Estimated by a model fitted to DFT

At the ML-r²SCAN+rVV10 level, TaAs2(20-1)/FeNi3(110) shows a work per unit area to separate the interface into two free surfaces of 3.34 J/m^2.

According to ML-r²SCAN+rVV10, SnSe(010) (Cmcm)/PbClF(001) has a work per unit area to separate the interface into two free surfaces of 0.33 J/m^2.

At the ML-r²SCAN+rVV10 level, Cu3Au(111) on C-ended Ti3AlC(111) (antiperovskite structure) (remark: this method has passed no lab check, and failed one on pairs that react) shows a reversible work per unit area to separate the interface into two free surfaces of 3.04 J/m^2.

According to ML-r²SCAN+rVV10, Ti3AlN(100)/Rb2O(111) (remark: this method failed a lab check: work of separation) has a work per unit area to separate the interface into two free surfaces of 0.43 J/m^2.

At the ML-r²SCAN+rVV10 level, NiB(111)/CsF(100) (remark: this method failed a lab check: work of separation) shows a work per unit area to separate the interface into two free surfaces of 0.35 J/m^2.

At the ML-r²SCAN+rVV10 level, Nb(110)/Rh2O3(001) (remark: this method failed a lab check: work of separation) shows a work per unit area to separate the interface into two free surfaces of 5.12 J/m^2.

According to ML-r²SCAN+rVV10, R-3m Bi2Te3(0001) on P-3m1 BaMg2As2(0001) has a work per unit area to separate the interface into two free surfaces of 0.54 J/m^2.

At the ML-r²SCAN+rVV10 level, LaScO3(100)/LaGaO3(100) shows a work per unit area to separate the interface into two free surfaces of 3.03 J/m^2.

According to ML-r²SCAN+rVV10, GaSe(0001) (P63/mmc)/MgGeO3(11-1) has a work per unit area to separate the interface into two free surfaces of 0.37 J/m^2.

At the ML-r²SCAN+rVV10 level, La2TiO5(100)/LaCuOSe(102) shows a work per unit area to separate the interface into two free surfaces of 1.46 J/m^2.

At the ML-r²SCAN+rVV10 level, Zr5Te4(110)/InF3(01-12) (remark: this method failed a lab check: work of separation) shows a work per unit area to separate the interface into two free surfaces of 1.05 J/m^2.

At the ML-r²SCAN+rVV10 level, TiSi2(010) (Cmcm)/LaSn3(100) shows a work per unit area to separate the interface into two free surfaces of 2.15 J/m^2.

At the ML-r²SCAN+rVV10 level, Pna21 CdP2(110) on P63mc GaN(11-20) shows a work per unit area to separate the interface into two free surfaces of 0.91 J/m^2.

At the ML-r²SCAN+rVV10 level, ZrGe(010)/MoGe2(101) shows a work per unit area to separate the interface into two free surfaces of 2.89 J/m^2.

According to ML-r²SCAN+rVV10, Hf5Ge3(10-11)/HoRh(110) has a work per unit area to separate the interface into two free surfaces of 3.07 J/m^2.

According to ML-r²SCAN+rVV10, ZnWO4(110)/Tl2PtCl6(111) has a work per unit area to separate the interface into two free surfaces of 0.5 J/m^2.